NaTa0.25Sb0.75O3/BaSn0.25Ti0.75O3 on K0.5Ag0.5TaO3(001)
functional: an ML model of a dielectric-dependent hybrid + spin-orbit coupling
remark: this method failed a lab check
valence band step from BaSn0.25Ti0.75O3 to NaTa0.25Sb0.75O3: -0.5 eV

Al2MgSiP4 in Pmn2_1
functional: ML-r2SCAN+rVV10
average lattice thermal conductivity κ_L at 300 K without isotope scattering (Boltzmann transport equation, r2SCAN): 34 W/mK

BeCaSe2 in R3m, temperature: 300
functional: ML-r2SCAN+rVV10
average lattice thermal conductivity κ_L at 300 K without isotope scattering (Boltzmann transport equation, r2SCAN): 6 W/mK

Nb3Cu on amorphous HfO2
functional: ML-r²SCAN
remark: a learned potential made the glass
unrelaxed work of separation: 2.6 J/m2